Crystal; Symmetry; Theory; Surface energy [J/m2]
(10-11)-oriented Sn2Mn7 surface; P-31m; ML-r2SCAN+rVV10; 1.33
(001)-oriented C13H14BN3O surface; P1; ML-r2SCAN+rVV10; 0.09
(01-12)-oriented La4Sc2Al2Te surface; R3m; ML-DFT-r2SCAN; 0.86
(10-1)-oriented CoPdSi2 surface; P21/m; ML-DFT-r2SCAN; 1.72